Estimated by a model fitted to DFT

{"formula": "Fd-3m YRh2(110) on Fm-3m LiI(110)", "xc": "estimated r2SCAN+rVV10", "remark": "this method failed a lab check: work of separation", "work of separation [J/m²]": 1}
{"formula": "P63/mmc Ru(0001) on P-3m1 AgScSe2(10-10)", "xc": "estimated r2SCAN+rVV10", "remark": "this method failed a lab check: work of separation", "work of separation [J/m²]": 2.1}